According to ML-r²SCAN+U, trigonal V$_2$PtO$_6$ [P321] has an estimated V(dE_g/dV) of 1.03 eV.

According to ML-DFT-r2SCAN, trigonal BaAl$_2$Pt$_2$O$_8$ [P$\bar{3}$] has an estimated V(dE_g/dV) of -1.37 eV.

At the ML-DFT-r2SCAN level, LiLuF4 [I41/amd] shows an estimated V(dE_g/dV) of -5.19 eV.

At the ML-r²SCAN+rVV10 level, trigonal Ba$_4$Ca$_2$Te$_3$Se$_3$ [P$\bar{3}$m1] shows an estimated V(dE_g/dV) of 2.30 eV.

At the ML-DFT-r2SCAN level, triclinic CsBS$_3$BrF$_9$ [P1] shows an estimated V(dE_g/dV) of -0.03 eV.

According to ML-r²SCAN+rVV10, monoclinic K$_3$Ag$_3$Ta$_2$Se$_8$ [C2/c] has an estimated V(dE_g/dV) of 0.92 eV.

At the ML-r²SCAN+rVV10 level, monoclinic C$_{14}$Cl$_{12}$CoN$_4$O$_2$ [C2/c] shows an estimated V(dE_g/dV) of 0.41 eV.

According to ML-r²SCAN+U, CuCrSi4O10 [P4/ncc] has an estimated V(dE_g/dV) of 0.01 eV.

According to ML-DFT-r2SCAN, orthorhombic HgZnSe$_2$ [Pna2$_1$] has an estimated V(dE_g/dV) of -2.55 eV.

According to ML-DFT-r2SCAN, monoclinic KAg(NO$_3$)$_2$ [P2$_1$/c] has an estimated V(dE_g/dV) of 1.25 eV.

According to ML-r²SCAN+rVV10, Si3As2Se6 [R-3m] has an estimated V(dE_g/dV) of 3.11 eV.

According to ML-DFT-r2SCAN, KLaFe(GeN)6 [P-31c] has an estimated V(dE_g/dV) of -2.47 eV.

According to ML-DFT-r2SCAN, monoclinic K$_3$HSe$_2$O$_8$ [C2/m] has an estimated V(dE_g/dV) of -1.29 eV.

According to ML-DFT-r2SCAN, monoclinic AgZn(SO$_4$)$_2$ [C2/m] has an estimated V(dE_g/dV) of -0.32 eV.

At the ML-DFT-r2SCAN level, monoclinic Cs$_3$VO$_3$Se [P2$_1$/m] shows an estimated V(dE_g/dV) of -0.56 eV.

According to ML-DFT-r2SCAN, ErGaO3 [P63cm] (remark: 4f levels left out) has an estimated V(dE_g/dV) of -5.91 eV.

At the ML-DFT-r2SCAN level, rhombohedral Bi$_2$MgSnO$_6$ [R3] shows an estimated V(dE_g/dV) of 0.54 eV.

At the ML-r²SCAN+rVV10 level, C2H5CuINS [P31c] shows an estimated V(dE_g/dV) of -0.23 eV.

At the ML-r²SCAN+rVV10 level, monoclinic SrCaSn$_2$Te$_4$ [P2/m] shows an estimated V(dE_g/dV) of 1.94 eV.

At the ML-DFT-r2SCAN level, monoclinic Cs$_8$K$_4$V$_3$P$_6$S$_{27}$ [P2$_1$] shows an estimated V(dE_g/dV) of 0.25 eV.

At the ML-DFT-r2SCAN level, orthorhombic KO$_2$ [Pnnm] shows an estimated V(dE_g/dV) of 0.63 eV.

At the ML-r²SCAN+rVV10 level, CrCu2As3N6F18 [Pna21] shows an estimated V(dE_g/dV) of 0.08 eV.

At the ML-DFT-r2SCAN level, triclinic SrMnZrCl$_3$ [P$\bar{1}$] shows an estimated V(dE_g/dV) of 0.36 eV.

According to ML-DFT-r2SCAN, triclinic La$_2$Mg$_3$Zn$_3$Ag$_6$F$_{24}$ [P$\bar{1}$] has an estimated V(dE_g/dV) of 0.17 eV.

According to ML-r²SCAN+rVV10, MgZn4Se5 [R3m] has an estimated V(dE_g/dV) of -3.97 eV.

At the ML-DFT-r2SCAN level, monoclinic Ga$_2$MgO$_3$(SO$_4$) [C2/c] shows an estimated V(dE_g/dV) of -5.46 eV.

According to ML-DFT-r2SCAN, CaNa2(CO3)2 [R-3] has an estimated V(dE_g/dV) of -3.05 eV.

According to ML-DFT-r2SCAN, tetragonal CaAl$_4$O$_7$ [P4/nbm] has an estimated V(dE_g/dV) of -4.51 eV.

At the ML-DFT-r2SCAN level, monoclinic Ca$_5$Co$_2$N$_6$ [C2/c] shows an estimated V(dE_g/dV) of 1.13 eV.

At the ML-DFT-r2SCAN level, hexagonal Ba$_3$MgTiMoO$_9$ [P6$_3$mc] shows an estimated V(dE_g/dV) of 0.24 eV.

According to ML-DFT-r2SCAN, tetragonal Zn$_2$SnGeAs$_4$ [I$\bar{4}$] has an estimated V(dE_g/dV) of -5.78 eV.

At the ML-DFT-r2SCAN level, trigonal Cu$_4$AgAs$_4$Au$_7$S$_{16}$ [P3m1] shows an estimated V(dE_g/dV) of 2.06 eV.